Surrogate-model predictions for possibly hypothetical materials:

LiAuIn2P4 (lithium gold indium phosphide) (P2_1) by ML-DD-r2SCANH with spin-orbit coupling -> energy by which the lowest direct gap exceeds the band gap with the DD-r2SCANH functional 0.186 eV
La4Au2O9 (lanthanum gold oxide) (Pbcn) by ML-DD-r2SCANH with spin-orbit coupling -> energy by which the lowest direct gap exceeds the band gap with the DD-r2SCANH functional 0.019 eV
ZnSeO4 (zinc selenate) (Pna2_1) by ML-DD-r2SCANH with spin-orbit coupling -> energy by which the lowest direct gap exceeds the band gap with the DD-r2SCANH functional 0.012 eV
BaBi4Ti4O15 (barium bismuth titanate) (Cm) by ML-DD-r2SCANH with spin-orbit coupling -> energy by which the lowest direct gap exceeds the band gap with the DD-r2SCANH functional 0.252 eV
Mg5Zn5PoTeS8 (I-4m2) by ML-DD-r2SCANH with spin-orbit coupling -> energy by which the lowest direct gap exceeds the band gap with the DD-r2SCANH functional 0.001 eV
AgLiSe4 (P21/c) by ML-DD-r2SCANH with spin-orbit coupling -> energy by which the lowest direct gap exceeds the band gap with the DD-r2SCANH functional 0.144 eV
Os2GaMg3 (I212121) by ML-DD-r2SCANH with spin-orbit coupling -> energy by which the lowest direct gap exceeds the band gap with the DD-r2SCANH functional 0.151 eV
LiScPtO4 (Pmc21) by ML-DD-r2SCANH -> energy by which the lowest direct gap exceeds the band gap with the DD-r2SCANH functional 0.040 eV